# Learned estimates of DFT results (not first-principles results)

Pm-3m ScAl3(110) on P42/nmc HfO2(001) by ML-r2SCAN+rVV10 (remark: this method failed a lab check) => work of separation 1.59 J/m²
Fd-3m PrPt2(110) on R-3m KHoS2(10-11) by ML-r2SCAN+rVV10 (remark: this method failed a lab check) => work of separation 1.25 J/m²
TiSi2 (010) (Cmcm) on a tetragonal Si3Ge (210) [diamond structure (310)] substrate by ML-r2SCAN+rVV10 (remark: this method failed a lab check) => work of separation 2.52 J/m²
cubic PdAs2 (111) on a hexagonal GaS (0001) substrate by ML-r2SCAN+rVV10 (remark: this method failed a lab check) => work of separation 0.50 J/m²
tetragonal LaCuOSe (101) on an orthorhombic BiTaO4 (110) substrate by ML-r2SCAN+rVV10 (remark: this method failed a lab check) => work of separation 1.04 J/m²
cubic Rh (100) on a rhombohedral InF3 (10-14) substrate by ML-r2SCAN+rVV10 (remark: this method failed a lab check) => work of separation 1.34 J/m²
Pm-3m TiRe(100) on R-3m YOF(0001) by ML-r2SCAN+rVV10 (remark: this method failed a lab check) => work of separation 0.78 J/m²
monoclinic CuAl (001) on a GePS (001) (Pnna) substrate by ML-r2SCAN+rVV10 (remark: this method failed a lab check) => work of separation 0.89 J/m²
orthorhombic Ca2Si (001) on an orthorhombic AlGaN2 (010) [wurtzite (10-10)] substrate by ML-r2SCAN+rVV10 (remark: this method failed a lab check) => work of separation 1.81 J/m²
trigonal Ac2O3 (0001) on a cubic ZnSe (110) substrate by ML-r2SCAN+rVV10 (remark: this method failed a lab check) => work of separation 0.92 J/m²
orthorhombic Ag3Sn (100) on a tetragonal InBi (001) substrate, coincidence cell 2 by ML-r2SCAN+rVV10 (remark: this method failed a lab check) => work of separation 0.70 J/m²
hexagonal InGaO3 (0001) on a cubic InP (110) substrate by ML-r2SCAN+rVV10 (remark: this method failed a lab check) => work of separation 0.92 J/m²
orthorhombic HfSi2 (010) on an orthorhombic WP2 (010) substrate by ML-r2SCAN+rVV10 (remark: this method failed a lab check) => work of separation 2.49 J/m²
P63/mmc MoSe2(0001) on R3c LiTaO3(11-20) by ML-r2SCAN+rVV10 (remark: this method failed a lab check) => work of separation 0.34 J/m²
tetragonal Zr2Ni (211) on a cubic Mg2Si (110) substrate, coincidence cell 2 by ML-r2SCAN+rVV10 (remark: this method failed a lab check) => work of separation 2.58 J/m²
rhombohedral RbHoO2 (10-14) on a hexagonal WS2 (0001) substrate by ML-r2SCAN+rVV10 (remark: this method failed a lab check) => work of separation 0.38 J/m²
trigonal SrMg2Sb2 (0001) on a cubic TlCl (110) substrate by ML-r2SCAN+rVV10 (remark: this method failed a lab check) => work of separation 0.64 J/m²
cubic Rb2PbCl6 (100) on a tetragonal BaTiO3 (210) substrate by ML-r2SCAN+rVV10 (remark: this method failed a lab check) => work of separation 0.56 J/m²
hexagonal InGaO3 (10-10) on a cubic NaI (110) substrate, coincidence cell 2 by ML-r2SCAN+rVV10 (remark: this method failed a lab check) => work of separation 0.57 J/m²
cubic NbFeSb (100) on an orthorhombic SiB3 (010) substrate by ML-r2SCAN+rVV10 (remark: this method failed a lab check) => work of separation 3.05 J/m²
P-4m2 Ga2AsP(001) [zincblende (100)] on P63/mmc Li3P(0001) by ML-r2SCAN+rVV10 (remark: this method failed a lab check) => work of separation 1.18 J/m²
P63/mmc InGaO3(11-20) on Fm-3m CoSi2(110) by ML-r2SCAN+rVV10 (remark: this method failed a lab check) => work of separation 2.09 J/m²
P63mc CdS(10-10) on Pm-3m Ba3SnO(110) by ML-r2SCAN+rVV10 (remark: this method failed a lab check) => work of separation 1.18 J/m²
cubic CoAl (100) on an orthorhombic Co2Si (001) substrate by ML-r2SCAN+rVV10 (remark: this method failed a lab check) => work of separation 5.51 J/m²
cubic Pt (100) on an orthorhombic Ni2Si (100) substrate by ML-r2SCAN+rVV10 (remark: this method failed a lab check) => work of separation 4.43 J/m²
cubic CoSi2 (110) on a cubic Lu2Ti2O7 (110) substrate by ML-r2SCAN+rVV10 (remark: this method failed a lab check) => work of separation 1.01 J/m²
cubic VN (100) on an orthorhombic Ta3N5 (001) substrate by ML-r2SCAN+rVV10 (remark: this method failed a lab check) => work of separation 1.80 J/m²
Pm-3m SrMg(100) on R-3m Pt2Te3(0001) by ML-r2SCAN+rVV10 (remark: this method failed a lab check) => work of separation 1.39 J/m²
rhombohedral NiS (11-20) on a monoclinic MgV2O6 (10-1) substrate, coincidence cell 4 by ML-r2SCAN+rVV10 (remark: this method failed a lab check) => work of separation 0.43 J/m²
tetragonal NbGa3 (001) on a hexagonal AlB2 (0001) substrate by ML-r2SCAN+rVV10 (remark: this method failed a lab check) => work of separation 2.93 J/m²
rhombohedral Ag3AsSe3 (11-20) on a tetragonal Cu2ZnSnS4 (001) substrate by ML-r2SCAN+rVV10 (remark: this method failed a lab check) => work of separation 0.81 J/m²
tetragonal W2B (101) on a hexagonal BaAgSb (0001) substrate by ML-r2SCAN+rVV10 (remark: this method failed a lab check) => work of separation 1.54 J/m²